This document contains no calculations or measurements, only machine-learned estimates of what each named method would give. Some random noise has been added.

For the complex binding energy (neutral pair from neutral constituents, energy released on pairing) for a complex of Mn replacing Si and interstitial Ag in zincblende GeSi (F4̄3m, an ordered alloy), the ML-estimated HSE value is 1.7 eV.
The ML-estimated HSE data give the Eb (neutral defects, energy released on pairing) for interstitial Ag next to interstitial S in zinc-blende SiGe (F-43m, an ordered alloy) as about 0.87 eV.
With the ML-estimated HSE functional, the capture energy (drop in energy on adding one neutral interstitial to the neutral cluster) for the defect in diamond-cubic Ge (Fd-3m) made by adding a single cobalt interstitial to the GaV cluster works out to 3.6 eV.
At the ML-estimated HSE level, the trap binding energy (last interstitial only, all species neutral, positive if trapped) for the Ti_i defect added to a vacancy decorated with three In on adjacent substitutional sites in α-germanium is about 2.0 eV.
The ML-estimated HSE data give the association energy (positive = bound) for neutral defects for Zr at a substitutional site next to the H interstitial in α-Ge as 1.41 eV.
For Na on Ge's site next to interstitial W in diamond-cubic Ge (Fd-3m), the binding energy Eb for neutral pair from neutral constituents (isolated defects minus complex) at the ML-estimated HSE level of theory is about 2.6 eV.
In this work, the Eb for neutral defects (positive = bound) for the nickel–cobalt complex (Ni(i)–Co(Ge)) in α-germanium at the ML-estimated HSE level is about 1.4 eV.
